Compound	Symmetry	System	Functional	Remark	Result
Cs$_{4}$Mo$_{7}$S$_{24}$	P$\bar{1}$	-	ML-hybrid DFT (HSE06)	-	high-frequency dielectric constant ε$_{∞}$ 5.3
Be$_{2}$Sn$_{2}$SbAs$_{3}$	C2	$\mathrm{Li_{Be}}$	ML-hybrid DFT (HSE06)	further charges may be stable	trap level E$_{t}$ − E$_{v}$ (0/-1) 0.0 eV
amorphous P0.7B0.3O2.2 on GaN	-	-	ML-r2SCAN with hybrid band edges	a learned potential made the glass; this method failed a lab check	conduction-band edge of P$_{0.7}$B$_{0.3}$O$_{2.2}$ above that of GaN 4.9 eV
zirconium (Zr)	P6$_{3}$/mmc	dilute Au impurity	ML-DFT (r2SCAN)	-	impurity solution energy relative to its pure element -0.7 eV
ScCu$_{4}$Si$_{2}$	P4$_{2}$/mnm	(110) face	ML-DFT (r2SCAN)	-	WF 4.2 eV
Sr$_{7}$ZrSi$_{6}$O$_{21}$	R$\bar{3}$	(10$\bar{1}$1) face	ML-DFT (r2SCAN)	-	surface energy γ 1.1 J m⁻²
Cu(001) on Sn-ended CaSnO3(010) (orthorhombic perovskite structure)	-	-	ML-r2SCAN+rVV10	this method failed a lab check	interface separation energy 1.7 J m⁻²
P4/nmm SrHCl(001) on Im-3m Fe(110)	-	-	ML-r2SCAN+rVV10	this method failed a lab check	work of separation per unit area 0.8 J m⁻²